Y4PAsTe2 (P2/m) by ML-r²SCAN+rVV10 => lowest plasma frequency 2.82 eV
Zr9Sc6Ag3Pd2 (C2/c, no. 15) by ML-r2SCAN meta-GGA => elastic constant (C44) 40.7 GPa
ordered In1.5Ga0.5F3 (Fm-3m, no. 225) by ML-r2SCAN meta-GGA => predicted gap slope with log volume 4.24 eV
Sr2Pt8Si (Amm2, no. 38) by ML-r2SCAN meta-GGA => elastic constant (C33) 258 GPa
Cs4K6Rb2GaF15 (P1, no. 1) by ML-r2SCAN meta-GGA => vibrational free energy (50 K) 29.9 meV/atom
RhTi23O48 (Cm, no. 8) by ML-r²SCAN+U and HSE06 => largest longitudinal d 4.0 pC/N
Pb2CO (P4/mmm) by ML-r2SCAN meta-GGA => Young's modulus 60 GPa
Ba2CaV6As3O24 (P-3, no. 147) by ML-r2SCAN meta-GGA => hole mass (in the ab plane) 18.6 m_e
Ba2RuMoO6 (F-43m) by ML-r2SCAN meta-GGA => largest atomic moment 1.03 μB
C9H9NO3S (P-1, no. 2) by ML-r2SCAN meta-GGA => distance to the next conduction band 0.09 eV
Ag2CdSiTe2Se2 (I-4, no. 82) by ML-r²SCAN+rVV10 shifted to the HSE06 gap => birefringence at 589 nm 0.116
Ca8GaCr7F40 (P-1, no. 2) by ML-r²SCAN+U => Debye temperature 437 K
Sr2ZnSb3 (Pmm2) by ML-r2SCAN meta-GGA => absorption of a small sphere in water (700 to 1350 nm) 8.23 μm²/μm³
Ni6InSi2 (I-42m, no. 121) by ML-r2SCAN meta-GGA => spin polarisation of current 23 %
ZrIn5 (Cm) by ML-r2SCAN meta-GGA => mean interband ε2 from 800 to 2500 nm 63.6
Hf2Co4GaAl (P-3m1) by ML-r2SCAN meta-GGA => rms Fermi velocity 2.45 ×10⁵ m/s
zinc oxide (0001)A [P6_3mc] deposited on SrCuAs(10-10) [P6_3/mmc] by ML-r²SCAN+rVV10 with HSE06 band edges => conduction offset (film less substrate) -0.73 eV
Ti3Nb2Pt (Cmmm, no. 65) by ML-r2SCAN meta-GGA => reflectance (450 nm) 55.4 %
YCdMgAl (P4mm) by ML-r2SCAN meta-GGA => lowest plasmon 12.3 eV
K3NaGa4O8 (P2_1/c, no. 14) by ML-r2SCAN meta-GGA => predicted gap slope with log volume -3.52 eV
Tb(SeO3)Cl (Pnma, no. 62) by ML-r2SCAN meta-GGA => highest phonon frequency 901 cm-1
ScAlN2(110) [Pmc2_1] [wurtzite (10-10)] deposited on strontium nitride iodide (0001) [R-3m] by ML-r²SCAN+rVV10 with HSE06 band edges => conduction offset (film less substrate) 2.33 eV
amorphous Pt55B33Co12 by ML-r2SCAN meta-GGA (remark: a learned potential made the glass) => mean coordination 10.6
Sr2MgAsP (Cmc2_1, no. 36) by ML-r²SCAN+rVV10 and r²SCAN => electron polaron binding 30 meV